Machine-learning estimates for real and hypothetical materials:

ML-DFT (r2SCAN) run on tetragonal AgBi₂Ni₄P₃ [No. 115] finished: imaginary part of the interband dielectric function at 2 eV = 18.4